Surrogate-model predictions

## film of Sr (001) on Pb-terminated PbTiO3 (100)
ML-r2SCAN+rVV10 results
remark: this method failed a lab check: a work of adhesion's change between two substrates
work of separation: 0.97 J/m²

## CsCl-type PrHg (100) deposited on tetragonal Nb3Si2 (100)
ML-r2SCAN+rVV10 results
work of separation: 2.97 J/m²

## cubic KZnF3 (100) deposited on orthorhombic Ca2Si (001)
ML-r2SCAN+rVV10 results
work of separation: 1.76 J/m²

## Im-3m K(110) on P6/mmm HfB2(10-11)
ML-r2SCAN+rVV10 results
work of separation: 1.03 J/m²

## film of Pd (001) on MgWO4 (−111)
ML-r2SCAN+rVV10 results
remark: this method failed a lab check: a work of adhesion's change between two substrates
work of separation: 0.94 J/m²

## P-6m2 NbN(10-11) on I4/mmm Pt2Si(112)
ML-r2SCAN+rVV10 results
work of separation: 3.54 J/m²

## bcc W (100) deposited on hexagonal Nb2AlC (0001)
ML-r2SCAN+rVV10 results
work of separation: 5.45 J/m²

## bcc W (111) deposited on MAX-phase Zr2InN (0001)
ML-r2SCAN+rVV10 results
work of separation: 4.11 J/m²

## cubic BeS (110) deposited on rhombohedral MgTiO3 (0001)
ML-r2SCAN+rVV10 results
work of separation: 0.4 J/m²

## film of Ga (010) on zinc blende-type BN (110)
ML-r2SCAN+rVV10 results
remark: this method failed its lab check
work of separation: 0.76 J/m²

## monoclinic NdS2 (100) deposited on hexagonal WSe2 (0001)
ML-r2SCAN+rVV10 results
work of separation: 0.38 J/m²

## fcc Au (110) deposited on tetragonal NbAs (101)
ML-r2SCAN+rVV10 results
work of separation: 2.48 J/m²

## film of Sc (0001) on MgO (001)
ML-r2SCAN+rVV10 results
remark: this method failed a lab check: a work of adhesion's change between two substrates
work of separation: 1.13 J/m²

## bcc V (110) deposited on orthorhombic ScAlN2 (100) [wurtzite (11-20)]
ML-r2SCAN+rVV10 results
remark: this method failed a lab check: work of separation
work of separation: 3.52 J/m²

## α-Ga (100) deposited on hexagonal Sr (0001)
ML-r2SCAN+rVV10 results
work of separation: 2.12 J/m²

## orthorhombic Y4C5 (010) deposited on cubic LaPd3 (110)
ML-r2SCAN+rVV10 results
work of separation: 2.79 J/m²

## cubic NiMnSb (110) deposited on monoclinic Ni3Sn4 (001)
ML-r2SCAN+rVV10 results
work of separation: 2.17 J/m²

## cementite-type Cr3C (001) deposited on fcc Pt (111)
ML-r2SCAN+rVV10 results
work of separation: 5.78 J/m²

## F-43m GaP(100) on F-43m ZnSe(100)
ML-r2SCAN+rVV10 results
work of separation: 2.09 J/m²

## R-3 Mo3Te4(10-11) on Fm-3m CdO(100)
ML-r2SCAN+rVV10 results
remark: this method failed a lab check: work of separation
work of separation: 0.56 J/m²

## Fm-3m Co2MnSi(211) on P63/mmc Tc(10-11)
ML-r2SCAN+rVV10 results
work of separation: 4.89 J/m²

## Fm-3m LaH2(111) on Pm-3n V3Sb(110)
ML-r2SCAN+rVV10 results
work of separation: 2.44 J/m²

## Fm-3m ZrN(100) on Fd-3m Ge(100)
ML-r2SCAN+rVV10 results
remark: this method failed a lab check: work of separation
work of separation: 1.68 J/m²

## orthorhombic ScGe (001) deposited on hexagonal Zr (10-11)
ML-r2SCAN+rVV10 results
work of separation: 2.73 J/m²